Approximate values: calculated results with some random noise added.

In the approximate HSE06 + SOC description of the Al$_{0.75}$Ga$_{0.25}$Sb–In$_{0.875}$Ga$_{0.125}$As heterointerface, strained to Al$_{0.6875}$Ga$_{0.3125}$Sb (001), the CBM of In$_{0.875}$Ga$_{0.125}$As relative to Al$_{0.75}$Ga$_{0.25}$Sb is -1.26 eV.
For a system consisting of the PbZr$_{0.75}$Sn$_{0.25}$O$_{3}$–PbZrO$_{3}$ heterointerface, strained to PbZr$_{0.75}$Sn$_{0.25}$O$_{3}$ (001) (remark: this method failed a lab check: barrier for electrons), the approximate dielectric-dependent hybrid + SOC CBM of PbZrO$_{3}$ relative to PbZr$_{0.75}$Sn$_{0.25}$O$_{3}$ is about 0.03 eV.
Result for the In$_{0.5}$Al$_{0.5}$P–In$_{0.4375}$Ga$_{0.5625}$P heterointerface, strained to GaAs (001), approximate HSE06 + SOC level, CBM of In$_{0.4375}$Ga$_{0.5625}$P relative to In$_{0.5}$Al$_{0.5}$P: about -0.01 eV.
Approximate dielectric-dependent hybrid + SOC puts the CBM of β-AlGaO$_{3}$ relative to β-Al$_{0.75}$Ga$_{1.25}$O$_{3}$ for the β-Al$_{0.75}$Ga$_{1.25}$O$_{3}$–β-AlGaO$_{3}$ heterointerface, strained to β-Ga$_{2}$O$_{3}$ (001) at 0.6 eV.
System: the CaSnO$_{3}$–LaAl$_{0.5}$In$_{0.5}$O$_{3}$ heterointerface, strained to SrTiO$_{3}$ (001) (remark: this method failed a lab check: barrier for electrons); functional: approximate dielectric-dependent hybrid + SOC; CBM of LaAl$_{0.5}$In$_{0.5}$O$_{3}$ relative to CaSnO$_{3}$: about 1.9 eV.
Checked the approximate HSE06 + SOC CBM of Al$_{0.125}$Ga$_{0.875}$P relative to In$_{0.5}$Ga$_{0.5}$P for In0.5Ga0.5P/Al0.125Ga0.875P on GaP0.875Sb0.125(001) and got 0.04 eV.
Q: What is the approximate HSE06 + SOC CBM of GaP$_{0.625}$Sb$_{0.375}$ relative to AlAs for AlAs/GaP0.625Sb0.375 on GaAs(001)? A: about 0.29 eV.
Entry for the Hg$_{0.0625}$Mg$_{0.9375}$S$_{0.6875}$Se$_{0.3125}$–Hg$_{0.5}$Zn$_{0.5}$S$_{0.625}$Se$_{0.375}$ heterointerface, strained to GaAs (001): approximate HSE06 + SOC CBM of Hg$_{0.5}$Zn$_{0.5}$S$_{0.625}$Se$_{0.375}$ relative to Hg$_{0.0625}$Mg$_{0.9375}$S$_{0.6875}$Se$_{0.3125}$ = about -1.45 eV.
